Surrogate-model predictions

According to ML-estimated r²SCAN+rVV10, BaTiO3(11-20) [R3m] covered by Si(100) [Fd-3m] has a work of separation of 1.94 J/m2.